## Zr7CuSnPd2AuN [R-3m]
ML-r2SCAN results
spectral width of the indefinite-permittivity range: 0.000 eV

## intermetallic Hf8Pt2Sn [No. 12]
ML-r2SCAN results
spectral width of the indefinite-permittivity range: 0.000 eV

## intermetallic MgYAu2 [No. 123]
ML-r2SCAN results
spectral width of the indefinite-permittivity range: 0.000 eV

## BaCa2Mg3 [P4/mmm]
ML-r2SCAN results
spectral width of the indefinite-permittivity range: 0.000 eV

## Mg2Zn2PdC2 (magnesium zinc palladium carbide) [No. 15]
ML-r2SCAN results
spectral width of the indefinite-permittivity range: 0.085 eV

## intermetallic Zr3Cu2In [No. 123]
ML-r2SCAN results
spectral width of the indefinite-permittivity range: 0.000 eV

## intermetallic Ni2SnCu9 [No. 123]
ML-r2SCAN results
spectral width of the indefinite-permittivity range: 0.000 eV

## intermetallic Pr2Mg3Ga2Ag8 [No. 194]
ML-r2SCAN results
spectral width of the indefinite-permittivity range: 0.000 eV